Estimates for ideal, clean interfaces

ML-r²SCAN+rVV10 predicts that tetragonal MnF2(100)/double perovskite Ca3WO6(10-1) has a work of separation per unit area of 1.56 J/m2.